Machine-learning estimates (not simulated directly):

As32 Li1 Sb8 Sn7 Zn16 (No. 81) was studied in ML-r²SCAN, where its density equals 5.4 g/cm³.
Na3AuO (Pm-3m) was studied in ML-r²SCAN+rVV10, where its vibrational free energy (298 K) equals -30 meV/atom.
Within ML-r²SCAN, Lu3PO7 (P-1) is found to have a reflectance below the gap of 0.10.
Within ML-r²SCAN, Al5 Mg2 Nb1 (No. 139) is found to have a Poisson ratio of 0.24.